| formula | symmetry | system | method | surface energy [J/m²] |
|---|---|---|---|---|
| Cu3ZnTe4 | I-42m | (105) surface | ML-r2SCAN+rVV10 | 0.54 |